Estimates, from a fitted model

# ML-estimated band gap [eV]; ML-estimated Young's modulus [GPa]; ML-estimated highest phonon frequency [THz]; ML-estimated formation enthalpy [eV/at.]
Al0.17Zn0.83Sb0.05Te0.95 | 2.16, 59, 9.30, -0.60
GeSe0.9Te0.1 | 0.95, 46.5, 6.44, -0.27
Ge0.3Al0.7N | 4.57, 286, 24.8, -1.18
Al0.8Au1.2Ag2Bi2S3Cl8 | 1.73, 22.9, 15.1, -0.78
Al7Ba3O9F9 | 7.75, 131, 25.7, -3.77
Rb1.9K0.1NiS2 | 1.84, 26.2, 12.7, -1.00
Nd0.4Tm0.6VO4 | 3.54, 130, 27.0, -3.16
Sr2SbIrS6 | 1.34, 63, 11.6, -1.17
K2Cu2ZrFe2S8 | 0.77, 46.0, 11.8, -1.00
K8GeSe6 | 2.27, 21.9, 7.68, -1.24
Ta2YbTb3Sr2O13 | 3.60, 200, 24.0, -3.62
Y2SCl2O11 | 6.59, 48.0, 37.6, -1.57
Ba3BSe7P (Pnma, no. 62) | 2.20, 35.9, 21.4, -1.35
SnO1.84S0.16 | 3.11, 190, 22.6, -1.86
NaCl0.15Br0.85 (Fm-3m) | 6.90, 29.3, 5.01, -1.90
InRbTe2O8 | 3.01, 75, 25.5, -1.45
AuPd3Rb7I22 | 1.01, 14.6, 6.04, -0.81
Ba3Gd0.85Dy0.15InS6 | 2.93, 67, 10.1, -2.07
Zn2CsBBr2O3 | 5.95, 31.8, 37.2, -1.98
CoBiSe2F | 0.74, 65, 9.69, -0.86
C3.68Si0.32H2F (P-1, no. 2) | 2.36, 14.3, 98.8, -0.30
NaIn0.96As0.04Se2 | 2.61, 53, 6.21, -0.94
Al0.54Cd0.46Sb0.45Te0.55 | 1.82, 54, 9.71, -0.40
Mo3Pr2O12 (Pba2, no. 32) | 3.66, 66, 28.2, -2.61